Estimates from a network trained on simulations for materials that may not exist (not calculations).

ML-DFT-r2SCAN run on BSiSbO6 in P42nm finished: clamped-ion permittivity ε∞ computed with the r2SCAN functional = 3.64
ML-r2SCANh run on Ti3Sr2O8 in C2/m finished: ion-clamped dielectric constant = 4.16